Approximate values from a learned model for materials that may not exist:

According to ML-r2SCAN meta-GGA, Tl3YSc2Te6 (No. 12) has an optical dielectric constant calculated with r2SCAN of 10.2.
At the ML-r2SCAN meta-GGA level, Ca6Nb2O11 (P1) shows a static dielectric constant ε_0 of 17.1.
At the ML-r²SCANh level, ordered Mg1.5Zn1.5CdAl6Te3As8 (No. 12) shows a ΔH_f of -0.56 eV per atom.
According to ML-HSE06 with spin–orbit coupling, Si0.875Sn0.125/Si0.25Ge0.75 on Ge(110) (remark: this method failed a lab check) has a CBO (Si0.25Ge0.75 relative to Si0.875Sn0.125) of 0.29 eV.
At the ML-r²SCAN+U level, CaNiSnO4 (No. 74) (for T = 300 K) shows a κ_lat without phonon-isotope scattering of 9.8 W m⁻¹ K⁻¹.
According to an ML model of the study of a defect (r²SCAN+rVV10, against HSE06's band edges), a Ge_P center in PbP2N4 (No. 33) (remark: further charges may be stable) has a defect formation energy at mid-gap under the most favorable growth conditions of 0.91 eV.
According to ML-HSE06 hybrid DFT, a-Si0.61Al0.39O1.523N0.188 (remark: a learned potential made the glass) has a predicted energy gap including band tails of 4.96 eV.
According to ML-r2SCAN meta-GGA, TiTaB (No. 12) (remark: without LO-TO splitting) has a highest optical phonon frequency at Γ of 650 cm⁻¹.